Compound  Method  Remark  Result
rhombohedral Bi4Te3(10-14) with a cubic SrF2(111) overlayer  ML-r2SCAN+rVV10 with HSE06 band edges  -  valence band discontinuity ΔE_v (positive if higher in SrF2) -5.42 eV
P42/mnm SnO2(100) on Pna21 ZnCl2(010)  ML-r2SCAN+rVV10 with HSE06 band edges  -  valence band discontinuity ΔE_v (positive if higher in SnO2) -0.43 eV
cubic GaAs(110) with an orthorhombic Rb2ZnCl4(001) overlayer  ML-r2SCAN+rVV10 with HSE06 band edges  -  valence band discontinuity ΔE_v (positive if higher in Rb2ZnCl4) -3.36 eV
M'-GdTaO4(001) with a cubic PbS(111) overlayer  ML-r2SCAN+rVV10 with HSE06 band edges  4f levels left out  valence band discontinuity ΔE_v (positive if higher in PbS) 4.37 eV
P42/mnm MgH2(100) on Pca21 Bi2MoO6(110)  ML-r2SCAN+rVV10 with HSE06 band edges  -  valence band discontinuity ΔE_v (positive if higher in MgH2) 0.56 eV
tetragonal RbN3(112) with a cubic Li2S(110) overlayer  ML-r2SCAN+rVV10 with HSE06 band edges  -  valence band discontinuity ΔE_v (positive if higher in Li2S) 1.17 eV
Fm-3m MgO(100) on P21/m TiS3(001)  ML-r2SCAN+rVV10 with HSE06 band edges  -  valence band discontinuity ΔE_v (positive if higher in MgO) -0.57 eV
P4/mbm KAlF4(001) on Fm-3m PbSe(100)  ML-r2SCAN+rVV10 with HSE06 band edges  -  valence band discontinuity ΔE_v (positive if higher in KAlF4) -3.73 eV
cubic CaSe(100) with a tetragonal Cu2ZnGeS4(103) overlayer  ML-r2SCAN+rVV10 with HSE06 band edges  -  valence band discontinuity ΔE_v (positive if higher in Cu2ZnGeS4) 0.23 eV
tetragonal Na2HgO2(001) with a cubic Lu2O3(110) overlayer  ML-r2SCAN+rVV10 with HSE06 band edges  -  valence band discontinuity ΔE_v (positive if higher in Lu2O3) -0.04 eV
trigonal Ag2BaS2(0001) with an orthorhombic RuAs2(010) overlayer  ML-r2SCAN+rVV10 with HSE06 band edges  -  valence band discontinuity ΔE_v (positive if higher in RuAs2) 0.03 eV
Fm-3m Tl2PtCl6(100) on Ia-3 In2O3(110), fit 2  ML-r2SCAN+rVV10 with HSE06 band edges  -  valence band discontinuity ΔE_v (positive if higher in Tl2PtCl6) -0.02 eV
hexagonal InGaO3(11-20) with a rhombohedral Al2O3(0001) overlayer  ML-r2SCAN+rVV10 with HSE06 band edges  -  valence band discontinuity ΔE_v (positive if higher in Al2O3) -0.27 eV
P-3m1 Cs2PtC2(10-10) on P4/nmm LaCuOSe(102)  ML-r2SCAN+rVV10 with HSE06 band edges  -  valence band discontinuity ΔE_v (positive if higher in Cs2PtC2) 1.33 eV
Pnma Ca2SiO4(100) on R-3m AgScO2(01-12)  ML-r2SCAN+rVV10 with HSE06 band edges  -  valence band discontinuity ΔE_v (positive if higher in Ca2SiO4) -1.11 eV
Fm-3m KBr(100) on P42/mnm SnO2(100)  ML-r2SCAN+rVV10 with HSE06 band edges  -  valence band discontinuity ΔE_v (positive if higher in KBr) 1.01 eV
cubic Rb2S(111) with a hexagonal AlN(10-10) overlayer  ML-r2SCAN+rVV10 with HSE06 band edges  -  valence band discontinuity ΔE_v (positive if higher in AlN) -0.99 eV
cubic NaBr(100) with a cubic CuCl(110) overlayer  ML-r2SCAN+rVV10 with HSE06 band edges  -  valence band discontinuity ΔE_v (positive if higher in CuCl) 1.73 eV
InSe(0001) [P-6m2] with a cubic Rb2TeCl6(111) overlayer  ML-r2SCAN+rVV10 with HSE06 band edges  -  valence band discontinuity ΔE_v (positive if higher in Rb2TeCl6) -1.01 eV
hexagonal InGaO3(0001) with a palmierite-type Sr3V2O8(0001) overlayer  ML-r2SCAN+rVV10 with HSE06 band edges  -  valence band discontinuity ΔE_v (positive if higher in Sr3V2O8) 1.90 eV
F-43m InP(110) on F-43m ScPdSb(110)  ML-r2SCAN+rVV10 with HSE06 band edges  -  valence band discontinuity ΔE_v (positive if higher in InP) -1.37 eV
monoclinic HfS3(001) with a rhombohedral BaSnF6(11-20) overlayer  ML-r2SCAN+rVV10 with HSE06 band edges  -  valence band discontinuity ΔE_v (positive if higher in BaSnF6) -4.47 eV
C2/m Ga2O3(100) on Pmc21 InGaN2(100) [wurtzite (11-20)]  ML-r2SCAN+rVV10 with HSE06 band edges  -  valence band discontinuity ΔE_v (positive if higher in Ga2O3) -1.98 eV
fluorite CaF2(110) with a triclinic HfZrO4(110) [baddeleyite (110)] overlayer  ML-r2SCAN+rVV10 with HSE06 band edges  -  valence band discontinuity ΔE_v (positive if higher in HfZrO4) 3.01 eV